Estimates, from a fitted model

# ML-estimated Debye temperature θ_D [K]; ML-estimated formation enthalpy [eV atom⁻¹]; ML-estimated bulk modulus [GPa]; ML-estimated thermal conductivity [W/(m K)]
Sr2CdSb2 [P63/mmc]: 210 -0.90 37 1.0
Te2As: 170 -0.01 34 7.8
ScMo2Si2C: 490 -0.56 190 16
SrBRh [P213]: 280 -0.49 90 6.8
Ca2CdW2: 250 0.06 77 21
CaZnAsF: 350 -2.00 66 2.7
Tb2Zr2O7: 520 -3.84 170 2.0
Hf2AlGe2: 340 -0.63 130 12